Machine-learning estimates for known or invented materials:

## CCs<sub>5</sub>I<sub>4</sub> (space group P-1), temperature: 300
ML-r2SCAN+rVV10 results
mean lattice thermal conductivity with one isotope of each element at 300 K by the Boltzmann equation in r2SCAN: 0.319 W/(m K)

## Cr<sub>4</sub>GeO<sub>8</sub> (space group F-43m), temp. 300 K
ML-r²SCAN results
isotopically pure lattice thermal conductivity: 41 W/(m K)

## Ca<sub>2</sub>H<sub>2</sub>O<sub>5</sub>Si (space group Pbca)
ML-r²SCAN results
mean lattice thermal conductivity with one isotope of each element at 300 K by the Boltzmann equation in r2SCAN: 2.96 W/(m K)

## CaMgBe2Si2O8 (space group C2), temperature: 300
ML-r²SCAN results
mean lattice thermal conductivity with one isotope of each element at 300 K by the Boltzmann equation in r2SCAN: 7.0 W/(m K)

## Mg<sub>4</sub>N<sub>4</sub>Si (space group P-1), temperature: 300
ML-r²SCAN results
mean lattice thermal conductivity with one isotope of each element at 300 K by the Boltzmann equation in r2SCAN: 11.6 W/(m K)

## AlGe<sub>2</sub>Sb (space group I-42d)
ML-r2SCAN+rVV10 results
mean lattice thermal conductivity with one isotope of each element at 300 K by the Boltzmann equation in r2SCAN: 24.6 W/(m K)

## Cs<sub>2</sub>MgNa<sub>2</sub>P<sub>14</sub> (space group P1), temperature: 300
ML-r²SCAN results
mean lattice thermal conductivity with one isotope of each element at 300 K by the Boltzmann equation in r2SCAN: 0.306 W/(m K)

## Al<sub>4</sub>CuGaS<sub>8</sub> (space group P-42m)
ML-r²SCAN results
mean lattice thermal conductivity with one isotope of each element at 300 K by the Boltzmann equation in r2SCAN: 9.0 W/(m K)

## Cu<sub>2</sub>FeGaO<sub>4</sub> (space group P2), temp. 300 K
ML-r²SCAN results
isotopically pure lattice thermal conductivity: 16.2 W/(m K)

## CaO<sub>3</sub>S<sub>3</sub>Sr<sub>2</sub>Zn<sub>3</sub> (space group P321), temp. 300 K
ML-r²SCAN results
isotopically pure lattice thermal conductivity: 3.5 W/(m K)

## Ca<sub>2</sub>MgP<sub>2</sub> (space group P-3m1), temp. 300 K
ML-r²SCAN results
isotopically pure lattice thermal conductivity: 3.04 W/(m K)

## FeLa<sub>3</sub>MgS<sub>7</sub> (space group P6<sub>3</sub>), temp. 300 K
ML-r²SCAN results
isotopically pure lattice thermal conductivity: 1.58 W/(m K)

## AgB<sub>2</sub>Ba<sub>2</sub>LiS<sub>6</sub> (space group P2<sub>1</sub>/c), temperature: 300
ML-r²SCAN results
mean lattice thermal conductivity with one isotope of each element at 300 K by the Boltzmann equation in r2SCAN: 0.48 W/(m K)

## Sr13SiGe3P16 (space group C2/c), temperature: 300
ML-r2SCAN+rVV10 results
mean lattice thermal conductivity with one isotope of each element at 300 K by the Boltzmann equation in r2SCAN: 1.70 W/(m K)

## CaCl<sub>6</sub>Mg<sub>2</sub> (space group P-31m), temperature: 300
ML-r2SCAN+rVV10 results
mean lattice thermal conductivity with one isotope of each element at 300 K by the Boltzmann equation in r2SCAN: 3.3 W/(m K)

## BiEu<sub>3</sub>O<sub>7</sub> (space group Cmcm)
ML-r²SCAN results
mean lattice thermal conductivity with one isotope of each element at 300 K by the Boltzmann equation in r2SCAN: 3.13 W/(m K)

## BaPr2ZnO5 (space group I4/mcm), at 300 K
ML-r²SCAN results
isotopically pure lattice thermal conductivity: 2.92 W/(m K)

## AlIO<sub>6</sub>Pb (space group P-1)
ML-r²SCAN results
mean lattice thermal conductivity with one isotope of each element at 300 K by the Boltzmann equation in r2SCAN: 3.6 W/(m K)

## ClO<sub>3</sub>TeTm (space group Pnma), temp. 300 K
ML-r²SCAN results
isotopically pure lattice thermal conductivity: 1.93 W/(m K)

## Ag<sub>2</sub>O<sub>12</sub>P<sub>2</sub>SiThZn<sub>2</sub> (space group I4<sub>1</sub>/acd), temperature: 300
ML-r²SCAN results
mean lattice thermal conductivity with one isotope of each element at 300 K by the Boltzmann equation in r2SCAN: 1.38 W/(m K)

## tricalcium tungstate (space group R-3), temp. 300 K
ML-r²SCAN results
isotopically pure lattice thermal conductivity: 6.9 W/(m K)

## ordered GeTe<sub>0.75</sub>S<sub>0.25</sub> (space group P6<sub>3</sub>mc)
ML-r2SCAN+rVV10 results
mean lattice thermal conductivity with one isotope of each element at 300 K by the Boltzmann equation in r2SCAN: 2.72 W/(m K)

## PtSnO3(CO3) (space group P1), at 300 K
ML-r²SCAN results
isotopically pure lattice thermal conductivity: 10.5 W/(m K)

## neodymium oxide fluoride (space group R-3m), temp. 300 K
ML-r²SCAN results
isotopically pure lattice thermal conductivity: 7.9 W/(m K)

## Zr10Te14SeS5 (space group Cc), at 300 K
ML-r²SCAN results
isotopically pure lattice thermal conductivity: 2.74 W/(m K)

## KLiSn<sub>2</sub>Te<sub>3</sub> (space group P6<sub>3</sub>mc), temperature: 300
ML-r²SCAN results
mean lattice thermal conductivity with one isotope of each element at 300 K by the Boltzmann equation in r2SCAN: 0.72 W/(m K)

## barium nickel trioxide (space group P6<sub>3</sub>cm), temperature: 300
ML-r²SCAN results
mean lattice thermal conductivity with one isotope of each element at 300 K by the Boltzmann equation in r2SCAN: 14.7 W/(m K)

## Ag<sub>2</sub>GeSSe<sub>2</sub> (space group P2), temp. 300 K
ML-r²SCAN results
isotopically pure lattice thermal conductivity: 0.38 W/(m K)

## Ba<sub>3</sub>Hf<sub>2</sub>O<sub>5</sub>S<sub>2</sub> (space group I4/mmm), temp. 300 K
ML-r²SCAN results
isotopically pure lattice thermal conductivity: 4.8 W/(m K)

## LiCa3BeZn3P5 (space group P31m), at 300 K
ML-r2SCAN+rVV10 results
isotopically pure lattice thermal conductivity: 4.8 W/(m K)

## Mg3N6Te2 (space group C2/m), at 300 K
ML-r2SCAN+rVV10 results
isotopically pure lattice thermal conductivity: 8.9 W/(m K)

## NiO<sub>7</sub>Ti<sub>3</sub> (space group P2<sub>1</sub>/m)
ML-r²SCAN results
mean lattice thermal conductivity with one isotope of each element at 300 K by the Boltzmann equation in r2SCAN: 5.8 W/(m K)